Surrogate-model predictions for known or invented materials (not calculations).

- La₂W₂Al₃ (#2): ML-DFT-r2SCAN plasma frequency 2.52 eV
- AuMgGa (#216): ML-DFT-r2SCAN plasma frequency 8.11 eV